Predictions of a model fitted to DFT for real and hypothetical materials (not first-principles results).

We ran ML-DFT (r2SCAN) on hexagonal Sn3Ga9Ge [P6_3/mmc] and found that its Poisson coefficient is 0.393.
We ran ML-DFT (r2SCAN) on orthorhombic ZrK2WN4 [Pmn2_1] and found that its highest piezoelectric harvester figure of merit is 11.17 GPa.
We ran ML-DFT (r2SCAN) on GaFe3Co7 [P-43n] (remark: probably metallic, and in good metals electrons carry most of the heat) and found that its theoretical minimum κ_L is 1.38 W/m-K.
We ran ML-r2SCAN+rVV10 shifted to the HSE06 gap on monoclinic Mg3(TeO3)2At2 [C2/m] and found that its absorption coefficient at 589 nm from direct transitions is 0.0 per μm.
We ran ML-DFT (r2SCAN) on tetragonal Y2Sc2Pt2O [I4/mmm] and found that its interconnect figure of merit ρλ is 16.4 ×10⁻¹⁶ Ω m².
We ran ML-DFT (r2SCAN) on monoclinic Y3Ni4Zn2 [C2/m] and found that its ε_2^inter(1.25 eV) is 26.0.
When tetragonal Co3Fe(PO4)4 [P-4c2] is calculated with ML-r2SCAN+U, the stiffness coefficient c11 is 156 GPa.
We ran ML-DFT (r2SCAN) on orthorhombic YAuInSn [Pmmm] and found that its unscreened Drude plasma frequency ħω_p is 5.91 eV.